InxGa1−xN (x = 0.25)/Mg0.3125Cd0.125Zn0.5625O heterojunction, coherently strained to (10−10)-oriented ZnO; ML-HSE06+SOC (remark: this method failed a lab check); VBM of In0.25Ga0.75N relative to Mg0.3125Cd0.125Zn0.5625O 0.38 eV
In0.0625Al0.1875Ga0.75N/AlxGa1−xN (x = 0.1875) heterojunction, coherently strained to (0001)-oriented ZnO; ML-HSE06+SOC (remark: this method failed a lab check); VBM of In0.0625Al0.1875Ga0.75N relative to Al0.1875Ga0.8125N 0.01 eV
AlSb/MgSe1−xTex (x = 0.3125) heterojunction, coherently strained to (110)-oriented Hg0.4375Mg0.5625Se; ML-HSE06+SOC (remark: this method failed a lab check); VBM of AlSb relative to MgSe0.6875Te0.3125 1.74 eV
In0.125Al0.75Ga0.125N/In0.0625Al0.9375N on In0.125Ga0.875N(0001); ML-HSE06+SOC (remark: this method failed a lab check); VBM of In0.125Al0.75Ga0.125N relative to In0.0625Al0.9375N 0.09 eV
In0.375Ga0.625As0.125Sb0.875/AlAs0.4375Sb0.5625 on AlAs0.4375Sb0.5625(110); ML-HSE06+SOC (remark: this method failed a lab check); VBM of In0.375Ga0.625As0.125Sb0.875 relative to AlAs0.4375Sb0.5625 0.93 eV
MgS1−xSex (x = 0.8125)/In0.5Al0.25Ga0.25As0.875Sb0.125 heterojunction, coherently strained to (001)-oriented InP; ML-HSE06+SOC (remark: this method failed a lab check); VBM of MgS0.1875Se0.8125 relative to In0.5Al0.25Ga0.25As0.875Sb0.125 -1.97 eV
GaAs0.1875P0.8125/Al0.625Ga0.375As on In0.3125Ga0.6875P(001); ML-HSE06+SOC (remark: this method failed a lab check); VBM of GaAs0.1875P0.8125 relative to Al0.625Ga0.375As -0.01 eV
Ge/MgS0.8125Se0.125Te0.0625 heterojunction, coherently strained to (001)-oriented ZnS0.8125Te0.1875; ML-HSE06+SOC (remark: this method failed a lab check); VBM of Ge relative to MgS0.8125Se0.125Te0.0625 2.29 eV
InxAl1−xAs (x = 0.9375)/InxAl1−xSb (x = 0.375) heterojunction, coherently strained to (001)-oriented AlSb; ML-HSE06+SOC (remark: this method failed a lab check); VBM of In0.9375Al0.0625As relative to In0.375Al0.625Sb -0.39 eV
InP/GaAs1−xSbx (x = 0.8125) heterojunction, coherently strained to (001)-oriented InP; ML-HSE06+SOC (remark: this method failed a lab check); VBM of InP relative to GaAs0.1875Sb0.8125 -1.11 eV
AlxGa1−xSb (x = 0.6875)/AlP1−xSbx (x = 0.4375) heterojunction, coherently strained to (001)-oriented GaSb; ML-HSE06+SOC (remark: this method failed a lab check); VBM of Al0.6875Ga0.3125Sb relative to AlP0.5625Sb0.4375 0.31 eV
Al0.25Ga0.75As0.75Sb0.25/ZnS1−xSex (x = 0.625) heterojunction, coherently strained to (001)-oriented InP; ML-HSE06+SOC (remark: this method failed a lab check); VBM of Al0.25Ga0.75As0.75Sb0.25 relative to ZnS0.375Se0.625 1.03 eV